Estimated by a model fitted to DFT

[ML-r²SCAN+rVV10] cubic V3Sn(100) covered by L12 VIr3(100): work per unit area to separate the interface into two free surfaces = 5.39 J/m^2
[ML-r²SCAN+rVV10] P42/mnm MgF2(100) on Fm-3m CaSe(100): work per unit area to separate the interface into two free surfaces = 0.41 J/m^2
[ML-r²SCAN+rVV10] pyrite-type PdAs2(100) covered by tetragonal W2B(001): work per unit area to separate the interface into two free surfaces = 3.4 J/m^2
[ML-r²SCAN+rVV10] tetragonal BaNb4O6(001) covered by C40 TaGe2(0001): work per unit area to separate the interface into two free surfaces = 1.62 J/m^2
[ML-r²SCAN+rVV10] Fddd TiGe2(010) on P-3m1 SiTe2(0001): work per unit area to separate the interface into two free surfaces = 0.98 J/m^2
[ML-r²SCAN+rVV10] Im-3m Cs(110) on I-42m NiSi3P4(102) (remark: this method failed a lab check: work of separation): work per unit area to separate the interface into two free surfaces = 1.03 J/m^2
[ML-r²SCAN+rVV10] Fe(110) bonded to Ta-terminated TaB2(0001) (remark: this method has passed no lab check, and failed one on pairs that react): reversible work per unit area to separate the interface into two free surfaces = 5.12 J/m^2
[ML-r²SCAN+rVV10] tetragonal Nb3B2(100) covered by orthorhombic Nb5B6(010): work per unit area to separate the interface into two free surfaces = 5.65 J/m^2